Estimated by a model fitted to DFT

* diamond cubic Si, Fe_i-Fe_i: surrogate HSE06 binding energy of the complex (positive = bound) for neutral defects 0.35 eV
* c-BN, Ti_B-Mg_B: ML-estimated HSE06 binding energy of the complex (positive = bound) for Mg_B× + Ti_B• ⇌ (Mg_B-Ti_B)• 0.61 eV